Q: What does ML-r²SCAN give for AlSm2Ge3 (Pnma) (remark: 4f levels left out)?
A: The estimated bandgap energy is 0.0 eV.

Q: What does ML-r²SCAN+U give for Nb2Th2O9 (P4/n)?
A: The elastic shear modulus is 59 GPa.